Crystal & Space group & Functional & Remark & Result \\
\hline
Co1 S48 Ti15 & Cm, #8 & ML-r²SCAN+rVV10 & - & lead of parallel spins over the best other order -1 meV per magnetic atom \\
KTaS3 & P-1 & ML-DFT (r2SCAN) & - & Young's modulus 24 GPa \\
Mn5 Mo6 & C2/m, #12 & ML-DFT (r2SCAN) & - & reflectance (650 nm) 60 % \\
Si/Si$_{0.46875}$Ge$_{0.4375}$Sn$_{0.09375}$ heterojunction, (001) orientation, at the in-plane lattice constant of Si$_{0.72}$Ge$_{0.28}$ & - & ML-HSE06 + spin-orbit coupling & - & estimated first layer's gap 0.9 eV \\
Sb4 Y2 Zn1 & P-4m2, #115 & ML-r²SCAN+rVV10 & - & highest plasma frequency 5.7 eV \\
Mn2Ru5Sb & Pbam & ML-DFT (r2SCAN) & - & volume 14 Å³ per atom \\
Pr3Si2O7Cl3 & P21 & ML-DFT (r2SCAN) & 4f levels left out & estimated least direct gap 5.4 eV \\
La2 O7 Sn2 & C2/m, #12 & ML-r²SCAN shifted to the HSE06 gap + spin-orbit coupling & - & onset of direct absorption at 1 per μm 4.6 eV \\
Cu2 Hf1 S3 & C2/m, #12 & ML-r²SCAN+rVV10 and r²SCAN & - & mean longitudinal polar phonon 31 meV \\
Ba1 Mo1 N3 Na1 & C2/c, #15 & ML-DFT (r2SCAN) & - & transverse sound speed 2.6 km/s \\
Cl1 Ga2 Ho1 O6 Ru1 & R3m, #160 & ML-r²SCAN+rVV10 & - & volume 13 Å³ per atom \\
Ca2 Ga1 Ir2 Zr3 & Cm, #8 & ML-DFT (r2SCAN) & - & daylight through a 10 nm film 31 % \\
Au8 Sb4 Sr1 & I4/m, #87 & ML-DFT (r2SCAN) & - & lowest plasma frequency 3.2 eV \\
F4 Lu1 Rb1 & P2$_1$/c, #14 & ML-DFT (r2SCAN) & - & reflectance below the gap 0.035 \\
SmPS4 & I41/acd & ML-DFT (r2SCAN) & - & longitudinal sound speed 4.5 km/s \\
SrVN & P2/c & ML-DFT (r2SCAN) & - & net magnetic moment 0.00 μB per atom \\